At the ML-HSE06 + spin-orbit coupling level, an In0.375Al0.3125Ga0.3125As/AlP heterostructure, strained to GaAs (110) (remark: this method failed a lab check) shows a hole barrier from the first layer into the second of 0.9 eV.
According to ML-r²SCAN+rVV10, amorphous Zn51Ni32Si9Ge8 oxide (remark: a learned potential made the glass) has a Young's modulus of 90 GPa.
According to ML-HSE06 hybrid DFT, triclinic (C8H6O4)(C4H4N2) (P-1) has an estimated band gap of 3.5 eV.
At the ML-r²SCAN+rVV10 with HSE06 band edges level, the Ir(111)/Bi2GeTe4(0001) interface (remark: this method failed a lab check) shows an electron barrier of -0.3 eV.
According to ML-r²SCAN+rVV10 with HSE06 band edges, I4/m Ti5Se4(100) on R-3m LaCuO2(01-12) (remark: this method failed a lab check) has an electron barrier of 1.2 eV.
At the ML-r²SCAN with HSE06 band edges level, Pb vacancy in TiPb3O8 (Immm) (remark: further charges may be stable) shows a transition level above valence band (0/-1) of 1.3 eV.
At the ML-r2SCAN meta-GGA level, orthorhombic MgSb2(110) (Pnnm) (from the bulk band edges) shows an ionization energy of 4.7 eV.
According to ML-r²SCAN+rVV10, Pt(111) on Cu2GeSe3(010) (remark: this method failed a lab check) has a work of separation of 2.1 J/m².